* (121) Mg₂CdO₄ surface (Imma): ML-r²SCAN specific surface energy 1.16 J/m^2
* bismuth scandate/Sr₀.₅Ca₀.₅HfO₃ heterojunction on a (001) BaTiO₃ substrate: an ML model of a dielectric-dependent hybrid+SOC (remark: this method failed a lab check) valence band discontinuity ΔEv (positive if higher in BiScO₃) 1.34 eV
* Al₈Fe₃Mo (P4/mmm): ML-r²SCAN bare plasma frequency ωpl 2.13 eV
* PtCu3La4 (P4/mmm), (104) surface: ML-r²SCAN work function φ 2.80 eV
* Cu₃Au (111) on B-terminated ditantalum boride (001): ML-r2SCAN+rVV10 (remark: this method failed a lab check) separation work 3.50 J/m^2
* In₂Rb₃Sb₃ (Cmcm): ML-r2SCAN+rVV10 predicted bandgap energy 0.23 eV
* CoSnTeO6 (P-31c): ML-r2SCAN+U predicted bandgap energy 2.07 eV
* monolayer tin selenide supported on zirconium silicon selenide: ML-r2SCAN+rVV10 with HSE06 band edges (remark: this method failed a lab check) Schottky barrier to the conduction band 1.40 eV
* silver/gallium nitride (0001) metal-semiconductor junction: ML-r2SCAN with HSE06 band edges (remark: this method failed a lab check) Schottky barrier to the conduction band 0.81 eV
* NH₄SmI₄ (P2/c): ML-r²SCAN electron band mass 1.61 mₑ
* glassy 30.7La₂O₃·45.8SrO·23.5TiO₂: ML-r2SCAN+rVV10 (remark: a learned potential made the glass) mass per unit volume 5.25 g cm⁻³
* molybdenum dioxydichloride (Cc), oxygen vacancy: ML-r2SCAN with HSE06 band edges (remark: further charges may be stable) (+/0) level relative to the valence band maximum 2.34 eV
* AlSn deposited on a-ZrO₂: ML-r²SCAN (remark: a learned potential made the glass; this method failed a lab check) gate electrode EWF 3.73 eV
* lithium metagermanate (Cmc2₁), aluminum replacing germanium: ML-HSE06 (remark: further charges may be stable) (0/-) level relative to the valence band maximum 1.60 eV
* Ni₆InAl₇Nb₃₅As₁₅ (I4/mcm): ML-r2SCAN, quasi-harmonic to first order direction-averaged linear expansion coefficient αL(300 K) computed with the r2SCAN functional 8.0 ×10⁻⁶ K⁻¹
* Pd host with Sb solute at T = 750 K: ML-r²SCAN grain boundary segregation free energy -0.35 eV